Formula	Symmetry	System	Method	Remark	Result
KAgAl2Br8	P-3	-	ML-r2SCAN + SOC	-	spin-orbit-induced spin splitting in the valence band 0.00 meV
Nb6Fe5Ga	Immm	-	ML-DFT (r2SCAN)	-	magnetization 0.344 T
Sr4TeS3	No. 65	-	ML-r2SCAN+rVV10 and r2SCAN	-	strongest IR peak position 175 cm^-1
Zr2BiRuO8	No. 65	-	ML-DFT (r2SCAN)	-	valence-band density-of-states effective mass 2.42 m₀
La3Ag2Au	No. 123	-	ML-DFT (r2SCAN)	-	transverse sound velocity 1.46 km/s
YMg2Zn2	No. 139	-	ML-DFT (r2SCAN)	-	reflectance at 633 nm 66.8 %
YI2F	R3m	-	ML-r2SCAN+rVV10	-	predicted direct band gap 3.02 eV
Cu4Zn3Sn	No. 123	-	ML-DFT (r2SCAN)	-	Im ε_inter at ħω = 2 eV 21.8
amorphous La42Te34Fe24 oxynitride with 10% N	-	-	ML-r2SCAN+rVV10	a learned potential made the glass	mean bond distance 2.292 angstrom
RbSrTaS4	P21/m	(10-2) surface	ML-DFT (r2SCAN)	-	occupied surface-state energy referenced to the valence band top 0.189 eV
Na2LiAs2	C2/m	-	ML-DFT (r2SCAN)	-	ħω_p (max) 3.10 eV
Ca8Au2P	No. 12	-	ML-DFT (r2SCAN)	-	binding energy per atom relative to free atoms (SOC included) 3.04 eV atom⁻¹
Au (111) on top of Al-terminated Ti2AlC (0001) (211 MAX structure)	-	-	ML-r2SCAN+rVV10	-	equilibrium interface separation deq 2.08 angstrom
Ti10Ga3Ag2Ru15	No. 164	-	ML-DFT (r2SCAN)	-	root-mean-square Fermi velocity 3.49 ×10⁵ m/s
La5Ni4	No. 12	-	ML-DFT (r2SCAN)	-	Debye sound velocity vD 1.39 km/s
Sr2(OH)2IBr	No. 8	at T = 300 K	ML-r2SCAN+U	-	median lifetime of heat-carrying phonons 6.6 ps
LaZn4	I4/mmm	-	ML-DFT (r2SCAN)	-	root-mean-square Fermi velocity 5.65 ×10⁵ m/s
ScFe3	No. 123	-	ML-DFT (r2SCAN)	-	P(EF) -54 %
YTiCo	No. 129	-	ML-DFT (r2SCAN)	-	lowest free-carrier plasma energy 3.33 eV
NaCrGeTe3	No. 11	-	ML-r2SCAN+rVV10	-	net spin moment 0.237 Bohr magnetons per atom
Ca4V2NiPt6	No. 8	-	ML-DFT (r2SCAN)	-	minimum unscreened ħω_p over polarizations 1.97 eV
BiCoSe(PSe4)	P-1	-	ML-r2SCAN+U	-	vibrational contribution to the free energy at 298 K -35 meV atom⁻¹
GeLa4Te6S	No. 164	-	ML-r2SCAN+rVV10 shifted to the HSE06 gap	-	refractive index at 589 nm for light polarized along c 3.94
magnesium chromite (MgCr2O4)	No. 227	-	ML-r2SCAN+U	-	widest gap in the phonon density of states 18 cm^-1
WV3Ni12	No. 123	-	ML-DFT (r2SCAN)	-	crystal binding energy relative to isolated atoms 4.97 eV atom⁻¹
Nb2Sb3Si2	No. 38	-	ML-r2SCAN+rVV10	-	net spin moment 0.000 Bohr magnetons per atom
LaNiCu2	No. 63	-	ML-DFT (r2SCAN)	-	DOS at the Fermi level 0.490 per eV per atom
amorphous Hf44Al31Ta25 oxide	-	-	ML-r2SCAN with HSE06's shift	a learned potential made the glass; this method failed a lab check	refractive index at 633 nm 2.002
CsBi	No. 19	-	ML-DFT (r2SCAN)	-	ρ 5.61 g/cm^3
La2Na2O2SeS	No. 99	-	ML-r2SCAN shifted to the HSE06 gap	-	birefringence (λ = 589 nm) 0.065
SrNa2S2	No. 164	-	ML-r2SCAN + SOC	-	band gap Eg including spin-orbit coupling (r2SCAN) 3.47 eV
NaNiMoO4	No. 74	at T = 300 K	ML-r2SCAN+U	-	percent of heat-carrying phonon scattering due to four-phonon processes 6.1